* PbAu2O4F11 (P21/c): ML-r2SCAN+rVV10 hydrostatic bulk modulus 22 GPa
* Sr6Nd6Mn9Zn3Ge12Pt4 (Amm2): ML-r2SCAN hydrostatic bulk modulus 72 GPa
* PtHfAs (P-62m): ML-r2SCAN hydrostatic bulk modulus 174 GPa
* Ag4ZnY3 (P4/mmm): ML-r2SCAN hydrostatic bulk modulus 74 GPa
* La2Au4ZnGe3 (P-4m2): ML-r2SCAN hydrostatic bulk modulus 104 GPa
* MoS5 (P2_1/m): ML-r2SCAN+rVV10 hydrostatic bulk modulus 25 GPa
* Zr2Cu2GeSi (P-6m2): ML-r2SCAN hydrostatic bulk modulus 143 GPa
* C6H8Cl2Br4S2 (P21/c): ML-r2SCAN+rVV10 hydrostatic bulk modulus 14 GPa
* Mg23Sr6Se (Fm-3m): ML-r2SCAN hydrostatic bulk modulus 30 GPa
* ordered Ti2In0.5Ga2.5 (P4/m): ML-r2SCAN hydrostatic bulk modulus 116 GPa
* GaNiRh2Y4 (P4/mmm): ML-r2SCAN hydrostatic bulk modulus 96 GPa
* Pu2Cr2Ba6Rb2O17 (P6_3/mmc): ML-r2SCAN hydrostatic bulk modulus 69 GPa
* HfSi9Pb2 (P4/mmm): ML-r2SCAN hydrostatic bulk modulus 63 GPa
* Ga3NiCa3Ge2 (P-62m): ML-r2SCAN hydrostatic bulk modulus 65 GPa
* Ca2NiPt (P4/mmm): ML-r2SCAN hydrostatic bulk modulus 64 GPa
* Cs6Ge2O7 (C2/c): ML-r2SCAN hydrostatic bulk modulus 31 GPa